Estimated by a model fitted to DFT

According to ML-r2SCAN+rVV10, hexagonal niobium nitride (10-10) covered by tetragonal CoGa$_{3}$ (001) has a work of separation of 2.2 J/m².
At the ML-r2SCAN+rVV10 level, tetragonal tungsten disilicide (110) covered by hexagonal AuSn (0001) shows a work of separation of 2.5 J/m².
According to ML-r2SCAN+rVV10, cubic aluminum (111) covered by hexagonal YGa$_{2}$ (10-11) has a work of separation of 1.8 J/m².
According to ML-r2SCAN+rVV10, Cmcm YSi(001) on P6/mmm MgB2(10-11) has a work of separation of 1.9 J/m².
At the ML-r2SCAN+rVV10 level, orthorhombic CaPtO$_{3}$ (110) covered by hexagonal AlTi$_{4}$N$_{3}$ (0001) (remark: this method failed a lab check: work of separation) shows a work of separation of 7.1 J/m².
At the ML-r2SCAN+rVV10 level, cubic aluminum phosphide (110) covered by orthorhombic lanthanum ferrite (110) shows a work of separation of 1.7 J/m².
According to ML-r2SCAN+rVV10, rhombohedral strontium cyanamide (01-12) covered by monoclinic tricalcium tungstate (001) has a work of separation of 0.9 J/m².
At the ML-r2SCAN+rVV10 level, cubic sodium chloride (110) covered by tetragonal CdZnTe$_{2}$ (100) [zincblende (110)] shows a work of separation of 0.2 J/m².
At the ML-r2SCAN+rVV10 level, Fm-3m Ag(111) on Fd-3m YRh2(100) shows a work of separation of 2.4 J/m².
At the ML-r2SCAN+rVV10 level, cubic dysprosium oxide (110) covered by titanium disilicide (021) [Cmcm] (remark: this method failed a lab check: work of separation) shows a work of separation of 1.4 J/m².
At the ML-r2SCAN+rVV10 level, tetragonal NbIr (110) covered by hexagonal manganese antimonide (10-10) shows a work of separation of 2.9 J/m².
At the ML-r2SCAN+rVV10 level, orthorhombic zinc chloride (100) covered by cubic indium arsenide (110) shows a work of separation of 0.7 J/m².
At the ML-r2SCAN+rVV10 level, cubic lithium antimonide (100) covered by tetragonal molybdenum disilicide (001) (remark: this method failed a lab check: work of separation) shows a work of separation of 1.6 J/m².
At the ML-r2SCAN+rVV10 level, trigonal silica (01-11) covered by tetragonal diiron boride (101) (remark: this method failed a lab check: work of separation) shows a work of separation of 1.6 J/m².
At the ML-r2SCAN+rVV10 level, cubic YZn (100) covered by cubic LaRh$_{2}$ (100) shows a work of separation of 3.4 J/m².
At the ML-r2SCAN+rVV10 level, orthorhombic Sr$_{2}$SnS$_{4}$ (010) covered by rhombohedral boron (11-20) shows a work of separation of 1.5 J/m².
At the ML-r2SCAN+rVV10 level, rhombohedral antimony telluride (0001) covered by orthorhombic Cu$_{2}$CdSiS$_{4}$ (010) shows a work of separation of 0.3 J/m².
At the ML-r2SCAN+rVV10 level, cubic ZrW$_{2}$ (111) covered by cubic dysprosium dihydride (111) shows a work of separation of 2.9 J/m².
At the ML-r2SCAN+rVV10 level, tantalum nitride (10-11) [P-6m2] covered by hexagonal molybdenum phosphide (0001) shows a work of separation of 5.2 J/m².
At the ML-r2SCAN+rVV10 level, Pm-3m MgPd(111) on Pm-3m Sc3InN(100) shows a work of separation of 2.8 J/m².
According to ML-r2SCAN+rVV10, cubic lanthanum oxide (110) covered by orthorhombic nickel monoboride (111) (remark: this method failed a lab check: work of separation) has a work of separation of 0.9 J/m².
According to ML-r2SCAN+rVV10, cubic Cu$_{3}$Au (111) covered by tetragonal Mn$_{3}$Ga (001) has a work of separation of 3 J/m².
At the ML-r2SCAN+rVV10 level, Fm-3m Ir(111) on Pm-3m ZrIr3(100) shows a work of separation of 5.4 J/m².
According to ML-r2SCAN+rVV10, cubic potassium fluoride (100) covered by trigonal hafnium disulfide (0001) has a work of separation of 0.2 J/m².